{"compound": "TlN4O10", "space_group": "P2_1/m", "method": "ML-r²SCAN+rVV10", "second-order elastic constant C44 [GPa]": 6.5}
{"compound": "SrGa2S2Se2", "space_group": "Cccm", "method": "ML-r²SCAN+rVV10", "estimated change in band gap per unit volumetric strain [eV]": 0.54}
{"compound": "Sr2Fe2Cu7Sb4Rh3", "space_group": "Pmmm", "method": "ML-r2SCAN", "E_coh per atom [eV atom⁻¹]": 4.03}
{"compound": "CdInRuS4", "space_group": "Imma", "method": "ML-r²SCAN shifted to the HSE06 gap", "estimated optical absorption onset relative to E_g [eV]": 0.127}
{"compound": "B16H17N", "space_group": "P2_1", "method": "ML-r²SCAN+rVV10 shifted to the HSE06 gap", "optical absorption edge at 10 μm⁻¹ (direct transitions only) [eV]": 5.48}
{"compound": "Cs4Rb2Si2O7", "space_group": "P-1", "method": "ML-r2SCAN", "magnetic moment [μB per atom]": 0.000}
{"compound": "CsTlCl4", "space_group": "P2_12_12_1", "method": "ML-r²SCAN+rVV10", "phonon contribution to the Helmholtz free energy (T = 1000 K) [meV per atom]": -531}
{"compound": "junction between Ge and Ge0.0625Si0.9375, strained to GaAs (001)", "method": "ML-HSE06 with spin–orbit coupling", "estimated E_g(Si0.9375Ge0.0625) [eV]": 0.68}
{"compound": "silver antimonate", "space_group": "R-3c", "system": "O self-interstitial", "method": "ML-r²SCAN with HSE06 band edges", "remark": "further charges may be stable", "acceptor level (0/-) below E_c [eV]": 0.11}
{"compound": "Li13Pd3", "space_group": "P-6m2", "method": "ML-r2SCAN", "DOS at E_F [per eV per atom]": 0.311}
{"compound": "Rb3BiV2O8", "space_group": "P-3m1", "method": "ML-r2SCAN", "in-plane electron effective mass m*_ab [m₀]": 2.56}
{"compound": "Hf4MoPd3", "space_group": "P4/mmm", "method": "ML-r2SCAN", "density of states at the Fermi energy including spin-orbit interaction [per eV per atom]": 0.84}
{"compound": "K2LaInBr6", "space_group": "P2_1/c", "system": "T = 300 K", "method": "ML-r²SCAN+rVV10", "thermal diffusivity due to phonons [mm²/s]": 0.286}
{"compound": "RbCuK2S2", "space_group": "C2/m", "method": "ML-r²SCAN+rVV10", "m_dh* [m₀]": 9.9}
{"compound": "RbNiCoF6", "space_group": "Imma", "method": "ML-r²SCAN and HSE06", "below-gap reflectance": 0.0507}
{"compound": "IrTa(AsO4)3", "space_group": "P1", "method": "ML-r²SCAN and HSE06", "magnitude of d_h [pC/N]": 2.84}